monoclinic LiAlW2O8 (#15), evaluated at temperature T = 300 K
functional: ML-r²SCAN
lattice thermal conductivity in 100 nm grains: 2.73 W/(m K)